Output of a DFT surrogate for possibly hypothetical materials (not simulated directly):

ML-r2SCAN meta-GGA run on Zn8PtGe2 (C2/m) finished: average interband ε₂ between 800 and 2500 nm = 49